Machine-learning estimates (not first-principles results)

ML-r2SCAN+rVV10 with HSE06 band edges gives fcc Au(100)/X1-La2SiO5(100) (remark: this method failed a lab check) a hole injection barrier of 2.6 eV.
ML-r2SCAN+rVV10 with HSE06 band edges gives C15 LuIr2(110)/orthorhombic SrSnO3(010) (remark: this method failed a lab check) a hole injection barrier of 3.4 eV.
ML-r2SCAN+rVV10 with HSE06 band edges predicts that fcc Ni(100)/rock-salt CdO(100) (remark: this method failed a lab check) has a hole injection barrier of 2.0 eV.
ML-r2SCAN+rVV10 with HSE06 band edges predicts that Pm-3m YPd3(100) on P63mc CdBr2(0001) [4H polytype] (remark: this method failed a lab check) has a hole injection barrier of 3.8 eV.
ML-r2SCAN+rVV10 with HSE06 band edges predicts that hexagonal Hf2S(0001)/orthorhombic Si2CN4(100) (remark: this method failed a lab check) has a hole injection barrier of 3.3 eV.
ML-r2SCAN+rVV10 with HSE06 band edges predicts that Pnma SrRuO3(010) on Pm-3m Ni3PN(100) (remark: this method failed a lab check) has a hole injection barrier of 0.9 eV.
ML-r2SCAN+rVV10 with HSE06 band edges predicts that fcc Pt(100)/cubic Li2Te(111) (remark: this method failed a lab check) has a hole injection barrier of 1.7 eV.
ML-r2SCAN+rVV10 with HSE06 band edges predicts that tetragonal Ir3Si(110)/TiO2(101) (I4_1/amd) (remark: this method failed a lab check) has a hole injection barrier of 3.3 eV.
ML-r2SCAN+rVV10 with HSE06 band edges predicts that fcc Au(110)/tetragonal BaCu2O2(101) (remark: this method failed a lab check) has a hole injection barrier of 1.0 eV.
ML-r2SCAN+rVV10 with HSE06 band edges gives rock-salt HoS(100)/tetragonal Zr3GeO8(001) (remark: this method failed a lab check; 4f levels left out) a hole injection barrier of 4.8 eV.
ML-r2SCAN+rVV10 with HSE06 band edges predicts that orthorhombic Nb2B3(010)/4H SiC(0001)A (remark: this method failed a lab check) has a hole injection barrier of 1.7 eV.
ML-r2SCAN+rVV10 with HSE06 band edges predicts that AlB2-type YSi2(10-10)/cubic SrSe(100) (remark: this method failed a lab check) has a hole injection barrier of 1.5 eV.
ML-r2SCAN+rVV10 with HSE06 band edges gives rock-salt HoS(100)/fluorite ThO2(111) (remark: this method failed a lab check; 4f levels left out) a hole injection barrier of 5.1 eV.
ML-r2SCAN+rVV10 with HSE06 band edges predicts that Cmcm TaB(010) on Pnnm In4Te3(010) (remark: this method failed a lab check) has a hole injection barrier of 0.3 eV.
ML-r2SCAN+rVV10 with HSE06 band edges predicts that tetragonal TaMoN(001)/cubic GaP(100) (remark: this method failed a lab check) has a hole injection barrier of 1.0 eV.
ML-r2SCAN+rVV10 with HSE06 band edges predicts that hexagonal Hf(10-11)/cubic Rb2SnCl6(100) (remark: this method failed a lab check) has a hole injection barrier of 3.5 eV.
ML-r2SCAN+rVV10 with HSE06 band edges predicts that Pu2C3-type Y2C3(100)/cubic MgRh2O4(100) (remark: this method failed a lab check) has a hole injection barrier of 1.6 eV.
ML-r2SCAN+rVV10 with HSE06 band edges predicts that monoclinic Ir4Si5(001)/cubic Ge(100), lattice match 3 (remark: this method failed a lab check) has a hole injection barrier of -0.1 eV.
ML-r2SCAN+rVV10 with HSE06 band edges gives cubic Ca(100)/orthorhombic MgSiN2(100) (remark: this method failed a lab check) a hole injection barrier of 2.9 eV.
ML-r2SCAN+rVV10 with HSE06 band edges predicts that tetragonal V3B2(100)/ferroelectric orthorhombic HfO2(110) (remark: this method failed a lab check) has a hole injection barrier of 4.2 eV.
ML-r2SCAN+rVV10 with HSE06 band edges gives Fm-3m Al(111) on P-3m1 CaMg2As2(0001) (remark: this method failed a lab check) a hole injection barrier of 0.8 eV.
ML-r2SCAN+rVV10 with HSE06 band edges predicts that Pmmn Cu3Sn(100) on R-3m AgScO2(01-12), fit 2 (remark: this method failed a lab check) has a hole injection barrier of 2.1 eV.
ML-r2SCAN+rVV10 with HSE06 band edges predicts that hexagonal AuSn(10-10)/cubic SrMnO3(111) (remark: this method failed a lab check) has a hole injection barrier of 1.6 eV.
ML-r2SCAN+rVV10 with HSE06 band edges predicts that R-3m PtCoO2(0001) on I-4 ZnAl2Te4(100) (remark: this method failed a lab check) has a hole injection barrier of 0.5 eV.